Estimated by a model fitted to DFT

tetragonal TaAs (103)/hexagonal MoC (10-10) interface by ML-r²SCAN+rVV10 → interfacial work of separation 2.35 J/m^2
hexagonal Tm (10-11)/orthorhombic V3B4 (112) interface by ML-r²SCAN+rVV10 → interfacial work of separation 3.59 J/m^2
Fm-3m Ag(111) on P63/mcm Ta5N6(0001) by ML-r²SCAN+rVV10 → interfacial work of separation 2.13 J/m^2
bcc Cs (110)/cubic ZnTe (100) interface by ML-r²SCAN+rVV10 (remark: this method failed a lab check: work of separation) → interfacial work of separation 0.73 J/m^2
cubic HoTl (100)/monoclinic LaTaO4 (001) interface by ML-r²SCAN+rVV10 (remark: this method failed a lab check: work of separation) → interfacial work of separation 1.81 J/m^2
L12-ordered CuAu3 (111)/cubic Co2MnSi (110) interface by ML-r²SCAN+rVV10 → interfacial work of separation 2.92 J/m^2
Fd-3m LuIr2(100) on Pm-3m YbHg(110) by ML-r²SCAN+rVV10 → interfacial work of separation 2.99 J/m^2
body-centered cubic Na (110)/tetragonal La2O2Te (103) interface by ML-r²SCAN+rVV10 (remark: this method failed a lab check: work of separation) → interfacial work of separation 0.54 J/m^2